Properties predicted by machine learning for possibly hypothetical materials.

PtRh₅Hg₄ (P4/mmm, #123) by ML-r2SCAN -> ω_p 5.00 eV
InSeO₃F (P1̄, #2), absolute temperature 300 K by ML-r2SCAN -> phonon thermal conductivity of the isotopically pure crystal 3.01 W m⁻¹ K⁻¹
a-(SnO₂)₀.₄₇(SiO₂)₀.₃₄(GeO₂)₀.₁₉ by ML-r2SCAN (remark: a learned potential made the glass) -> DC dielectric constant 8.7
a-(Al₂O₃)₀.₆₃₆(GeO₂)₀.₃₀₅(Sc₂O₃)₀.₀₅₉ by ML-HSE06 (remark: a learned potential made the glass) -> predicted E_g including tail states 5.04 eV
Sc₄Cd₃O₉ (Cmm2, #35) by ML-r2SCAN -> m_e* 0.47 m0
CaSn₀.₅Ge₀.₅O₃/KTa₀.₇₅Nb₀.₂₅O₃ heterojunction on a (001) SrTiO₃ substrate by an ML model of a dielectric-dependent hybrid with spin–orbit coupling (remark: this method failed a lab check) -> CBO (second layer relative to the first layer) -0.81 eV
amorphous Si47Sr45Ti8 oxide by ML-r2SCAN (remark: a learned potential made the glass) -> predicted E_g including tail states 3.54 eV
C₁₆H₁₂BrNO₃ (P1̄, #2) by ML-r2SCAN+rVV10 -> m_e* 7.8 m0
monolayer antimonene on Ru(10-10) by ML-r2SCAN+rVV10 with HSE06 band edges (remark: this method failed a lab check) -> Schottky barrier to the conduction band 0.96 eV
Ni₄Te (P4̄2₁c, #114) by ML-r2SCAN+rVV10 -> predicted E_gap 0.00 eV
Ir₆Ca₄Sr₄O₁₉ (I4̄3m, #217), (100) facet by ML-r2SCAN -> work function Φ 2.97 eV
TiO(C2O4) (I41/amd) by ML-r2SCAN+rVV10 -> predicted E_gap 1.73 eV
Fe3Zr on amorphous ZrO2 with 7 O/nm² between them by ML-r2SCAN (remark: a learned potential made the glass; this method failed a lab check) -> EWF 3.99 eV
LuGa3O6 (Pna21) by ML-r2SCAN (remark: without LO-TO splitting) -> ω_max(Γ) 772 cm⁻¹
β-Ga₂O₃/β-(Al₀.₁₂₅Ga₀.₈₇₅)₂O₃ heterojunction on a (2̄01) β-Al₁.₅Ga₀.₅O₃ substrate by an ML model of a dielectric-dependent hybrid with spin–orbit coupling (remark: this method failed a lab check) -> CBO (second layer relative to the first layer) 0.20 eV
LuLaTe₃ (Cmcm, #63), Cu(La), in the growth regime where the defect forms most readily by ML-r2SCAN+rVV10 with HSE06 band edges (remark: further charges may be stable) -> ΔH_f (E_F = E_VBM + E_g/2) 1.57 eV
Ga₄Zn₂Sr₉Ge₈ (C2/m, #12) by ML-r2SCAN -> K_0 45.5 GPa
Sb₂P₃N₇ (C2/c, #15), (010) facet, from the bulk band edges by ML-r2SCAN -> ionization energy 5.83 eV
crystalline OsW/HfO₂ stack, interfacial oxygen 4.5 nm⁻² by ML-r2SCAN (remark: a learned potential made the glass; this method failed a lab check) -> EWF 4.67 eV
BiAgBa₂O₆ (Pbcm, #57) by ML-r2SCAN (remark: without LO-TO splitting) -> ω_max(Γ) 651 cm⁻¹
Mn₆Ge₃W₂C (P4/mmm, #123) by ML-r2SCAN -> predicted E_gap 0.00 eV
amorphous La₈₇Ge₁₃ alloy by ML-r2SCAN+rVV10 (remark: a learned potential made the glass) -> Young's modulus of elasticity 30.6 GPa
CaFeGe2O6 (C2/c) by ML-r2SCAN+U and HSE06 -> static ε_r 9.7
rhombohedral InGaZnO₄ (112̄0) with a monoclinic V₂Se₉ (110) overlayer by ML-r2SCAN+rVV10 with HSE06 band edges -> VBO (film relative to the substrate) 1.71 eV